These calculated values have been blurred a little, so none is exact.

Our approximate r2SCAN estimate of the transition level above valence band (+3/+2) for C incorporated on the O sublattice next to Si incorporated on the Zr sublattice in baddeleyite (zirconium oxide) is 1.9 eV.
The approximate PBE0 transition level above valence band (+1/0) for Ca incorporated on the Al sublattice next to Cl incorporated on the O sublattice in α-aluminium oxide (R-3c) is 0.83 eV.
At the approximate r2SCAN level, the transition level above valence band (+2/+1) for P incorporated on the Si sublattice next to Sb incorporated on the Si sublattice in zinc-blende GeSi (modeled as an ordered alloy) is 0.90 eV.
For a system consisting of Mg incorporated on the Hf sublattice in monoclinic hafnium dioxide, the approximate HSE06 transition level above valence band (0/-2) is 0.78 eV.
Within approximate r2SCAN, the transition level above valence band (-2/-3) for B on C's site next to a vacancy of C in C (Fd-3m) (remark: B_C–v_C(-3) may not be converged) comes to 4.7 eV.
In the approximate r2SCAN description of Ge incorporated on the Si sublattice in β-trisilicon tetranitride, the transition level above valence band (0/-2) is about 4.19 eV.
The value we adopt for the approximate HSE06 transition level above valence band (0/-1) of Be incorporated on the B sublattice next to Si incorporated on the As sublattice in zinc-blende boron monoarsenide is 0.8 eV.
Within the approximate r2SCAN approximation, the transition level above valence band (0/-1) for Li incorporated on the Ga sublattice next to Sn incorporated on the Ga sublattice in β-gallia (C2/m) takes the value about -0.07 eV.
Property: transition level above valence band (0/-1); system: Be on In's site in bixbyite In2O3 (Ia-3); approximate r2SCAN value: about 0.41 eV.
The short answer is that the approximate PBE0 transition level above valence band (+3/+2) for N incorporated on the O sublattice next to N incorporated on the O sublattice in rutile germanium oxide (P42/mnm) is about 1.28 eV.
Density functional theory with approximate r2SCAN puts the transition level above valence band (+2/+1) for Al incorporated on the Ga sublattice next to As incorporated on the N sublattice in hexagonal gallium mononitride at about -0.6 eV.
The approximate r2SCAN functional places the transition level above valence band (0/-1) for interstitial N next to interstitial N in wurtzite AlN (P63mc) at 3.11 eV.
The transition level above valence band (0/-1) for N incorporated on the O sublattice next to N incorporated on the O sublattice in tetragonal rutile tin(IV) oxide, according to approximate PBE0, is about 3.1 eV.
Approximate r2SCAN | Ga on Hf's site next to interstitial H in HfZrO4 (Pc, an ordered alloy) | transition level above valence band (0/-2) | about 2.99 eV
